Learned estimates of DFT results for possibly hypothetical materials (not simulated directly).

At the ML-HSE06 level, AgB₂₆N₂₇ [Cm] shows an estimated SOC-corrected minimum direct gap of 2.01 eV.
According to ML-r2SCAN+rVV10, Sr₄AsNPo [Cmcm] has an estimated SOC-corrected minimum direct gap of 0.80 eV.
According to ML-GW (G0W0 from r2SCAN), C₅H₆AgClN₂O₄ [P1̄] has an estimated SOC-corrected minimum direct gap of 5.19 eV.
At the ML-r2SCAN+rVV10 level, RaSr4Se5 [C2/m] shows an estimated SOC-corrected minimum direct gap of 2.69 eV.
At the ML-r2SCAN+rVV10 level, CsTlSiGeSe₂S₃ [P1̄] shows an estimated SOC-corrected minimum direct gap of 2.54 eV.
According to ML-HSE06, Y2ReS5 [I4/m] has an estimated SOC-corrected minimum direct gap of 1.24 eV.
At the ML-r2SCAN level, CaV2O3(AsO4)2 [R-3m] shows an estimated SOC-corrected minimum direct gap of 2.44 eV.
According to ML-HSE06, PbCSeH₆I₃ [P1̄] has an estimated SOC-corrected minimum direct gap of 2.08 eV.
According to ML-HSE06, BaAl2Ge2O8 [P21/c] has an estimated SOC-corrected minimum direct gap of 5.97 eV.
According to ML-r2SCAN+rVV10, Cs3Sr2CaCl9 [C2/m] has an estimated SOC-corrected minimum direct gap of 5.77 eV.
According to ML-GW (G0W0 from r2SCAN), ZnCa(CO₃)₂ [Pmc2₁] has an estimated SOC-corrected minimum direct gap of 7.82 eV.
At the ML-HSE06 level, Cd(SeH)Br [C2/m] shows an estimated SOC-corrected minimum direct gap of 2.93 eV.
According to ML-r2SCAN+rVV10, RbAg₂HS₂ [C2/m] has an estimated SOC-corrected minimum direct gap of 1.91 eV.
At the ML-HSE06 level, K₂Al₃Cd₂H₃SeO₁₂ [C2/m] shows an estimated SOC-corrected minimum direct gap of 4.54 eV.
At the ML-HSE06 level, RbNaPtF₆ [P312] shows an estimated SOC-corrected minimum direct gap of 4.93 eV.
According to ML-HSE06, Ag₃Bi₂(AsO₄)₃ [C2/c] has an estimated SOC-corrected minimum direct gap of 3.26 eV.
According to ML-r2SCAN, Sr₂CePdO₆ [Fm3̄m] has an estimated SOC-corrected minimum direct gap of 1.71 eV.
According to ML-GW (G0W0 from r2SCAN), MgCd₂As₂ [P3̄m1] has an estimated SOC-corrected minimum direct gap of 0.74 eV.
According to ML-r2SCAN, K6Si2O7 [P21/c] has an estimated SOC-corrected minimum direct gap of 4.11 eV.
At the ML-HSE06 level, SnTeO3 [P63mc] shows an estimated SOC-corrected minimum direct gap of 3.21 eV.
According to ML-r2SCAN+rVV10, BaSrMg₂Sb₂O [I4mm] has an estimated SOC-corrected minimum direct gap of 0.69 eV.
At the ML-HSE06 level, SrWTeO₅F₂ [P2₁/c] shows an estimated SOC-corrected minimum direct gap of 4.58 eV.
According to ML-HSE06, Rb₂Np₂O₇ [Imma] has an estimated SOC-corrected minimum direct gap of 2.95 eV.
According to ML-HSE06, Ba₄Sb₂ICl [P2/m] has an estimated SOC-corrected minimum direct gap of 1.26 eV.